ScMg11Zn [P2_1/m, monoclinic] by ML-r2SCAN meta-GGA → elastic constant (C11) 77 GPa
CaCo2N2 [P-3m1, trigonal] by ML-r2SCAN meta-GGA → elastic constant (C11) 239 GPa
SrCaFe2Si2 [P4mm, tetragonal] by ML-r2SCAN meta-GGA → elastic constant (C11) 118 GPa
LaYSc2C3 [P3m1, trigonal] by ML-r2SCAN meta-GGA → elastic constant (C11) 181 GPa
KCa(N3)3 [C2/c, monoclinic] by ML-r2SCAN meta-GGA → elastic constant (C11) 63 GPa
RhPtMn2 [C2/m, monoclinic] by ML-r2SCAN meta-GGA → elastic constant (C11) 269 GPa
BiSn2Se4 [Imma] by ML-r2SCAN+rVV10 → elastic constant (C11) 67 GPa
ZrCo2SiC [Cmcm, orthorhombic] by ML-r2SCAN meta-GGA → elastic constant (C11) 342 GPa
Y2Pd3AgZn4 [R3m, rhombohedral] by ML-r2SCAN meta-GGA → elastic constant (C11) 129 GPa
Sc4Ga3Sn2Ge2As4 [P3_121, trigonal] by ML-r2SCAN meta-GGA → elastic constant (C11) 125 GPa
Ba2CaPd [Cmcm, orthorhombic] by ML-r2SCAN+rVV10 → elastic constant (C11) 29 GPa
LaMgPt6 [P4/mmm, tetragonal] by ML-r2SCAN meta-GGA → elastic constant (C11) 237 GPa
Ba2Pd2Cu [P2, monoclinic] by ML-r2SCAN meta-GGA → elastic constant (C11) 68 GPa
Ca2Nb2O7 (calcium pyroniobate) [P1, triclinic] by ML-r2SCAN meta-GGA → elastic constant (C11) 228 GPa
SrCuNbO6 [P-31c, trigonal] by ML-r2SCAN meta-GGA → elastic constant (C11) 212 GPa
Co10As4Pd4Rh3 [Immm, orthorhombic] by ML-r2SCAN meta-GGA → elastic constant (C11) 269 GPa